Estimates for ideal, clean interfaces

* cubic FeCo (110) grown on tetragonal Co2B (110): ML-r²SCAN+rVV10 work of separation 4.5 J/m²
* P-62m TaN(11-20) on I41/amd WB(001): ML-r²SCAN+rVV10 work of separation 2.5 J/m²
* cubic Ta (110) grown on 4H SiC (10-10): ML-r²SCAN+rVV10 (remark: this method failed a lab check: work of separation) work of separation 3.9 J/m²
* rhombohedral PtCoO2 (11-20) grown on hexagonal Be (0001): ML-r²SCAN+rVV10 work of separation 3.1 J/m²
* cubic LaZn (110) grown on hexagonal C (0001): ML-r²SCAN+rVV10 work of separation 0.9 J/m²
* cubic Ni (100) grown on orthorhombic LaInO3 (100): ML-r²SCAN+rVV10 (remark: this method failed a lab check: work of separation) work of separation 2 J/m²
* tetragonal CoSn2 (100) grown on cubic CoSi (111): ML-r²SCAN+rVV10 work of separation 2.6 J/m²
* Imma BaAg2(011) on P63/mmc Mg(0001): ML-r²SCAN+rVV10 work of separation 1.1 J/m²